Formula	Method	Remark	Result
Al0.125Ga0.875As0.75P0.25/Hg0.0625Mg0.9375S0.8125Se0.1875 on GaAs(001)	ML-HSE06 with spin–orbit coupling	this method failed a lab check	band offset CBM(Hg0.0625Mg0.9375S0.8125Se0.1875) − CBM(Al0.125Ga0.875As0.75P0.25) -0.08 eV
interface of InAs with Hg0.6875Cd0.3125Se, coherently strained to (001)-oriented GaSb	ML-HSE06 with spin–orbit coupling	this method failed a lab check	band offset CBM(Hg0.6875Cd0.3125Se) − CBM(InAs) -0.34 eV